MgMoO4(010) (P2/c) with a tetragonal MoO2(100) overlayer | ML-r2SCAN+rVV10 with HSE06 band edges (remark: this method failed a lab check) | electron barrier: 1.1 eV
I4/mmm In(001) on R-3m Sr3V2O8(01-15) | ML-r2SCAN+rVV10 with HSE06 band edges (remark: this method failed a lab check) | electron barrier: 0.9 eV
BaO2(110) with a CuTe(001) overlayer | ML-r2SCAN+rVV10 with HSE06 band edges (remark: this method failed a lab check) | electron barrier: 2.7 eV
cubic SnO2(111) with a NiGe(001) overlayer | ML-r2SCAN+rVV10 with HSE06 band edges (remark: this method failed a lab check) | electron barrier: -0.2 eV
HfS2(0001) with a Cu(111) overlayer | ML-r2SCAN+rVV10 with HSE06 band edges (remark: this method failed a lab check) | electron barrier: 0.2 eV
Na2Se(110) with an Al(100) overlayer, fit 3 | ML-r2SCAN+rVV10 with HSE06 band edges (remark: this method failed a lab check) | electron barrier: 0.5 eV
SnO(001) with a Nb3Ge(100) overlayer | ML-r2SCAN+rVV10 with HSE06 band edges (remark: this method failed a lab check) | electron barrier: 0.0 eV
Fm-3m Co2FeAl(111) on Pnma Bi2S3(100) | ML-r2SCAN+rVV10 with HSE06 band edges (remark: this method failed a lab check) | electron barrier: 0.0 eV
Nb2O5(100) with a Ta2N(10-10) overlayer | ML-r2SCAN+rVV10 with HSE06 band edges (remark: this method failed a lab check) | electron barrier: 0.4 eV
Pnma PtGe(101) on I-43d Sc4C3(110) | ML-r2SCAN+rVV10 with HSE06 band edges (remark: this method failed a lab check) | electron barrier: 0.9 eV
BaSe(100) with a Zr(0001) overlayer | ML-r2SCAN+rVV10 with HSE06 band edges (remark: this method failed a lab check) | electron barrier: 0.1 eV
BiScO3(010) with a NbSb2(001) overlayer | ML-r2SCAN+rVV10 with HSE06 band edges (remark: this method failed a lab check) | electron barrier: 0.7 eV
In2Si2O7(010) with a CoGa(110) overlayer | ML-r2SCAN+rVV10 with HSE06 band edges (remark: this method failed a lab check) | electron barrier: 1.4 eV
YScO3(100) with a Nb3Ge(100) overlayer | ML-r2SCAN+rVV10 with HSE06 band edges (remark: this method failed a lab check) | electron barrier: 2.1 eV
ScNbO4(110) with an Au(111) overlayer | ML-r2SCAN+rVV10 with HSE06 band edges (remark: this method failed a lab check) | electron barrier: 1.9 eV
BeS(110) with a TiSi2(001) (Fddd) overlayer | ML-r2SCAN+rVV10 with HSE06 band edges (remark: this method failed a lab check) | electron barrier: 1.5 eV